Estimated by a model fitted to DFT

VTc(110) (Pm-3m)/Ru₂Si(010) (Pnma) by ML-r2SCAN+rVV10 -> work of separation per unit area 5.83 J m⁻²
CdS(100) (F-43m)/LiRhO₂(10-14) (R-3m) by ML-r2SCAN+rVV10 -> work of separation per unit area 1.15 J m⁻²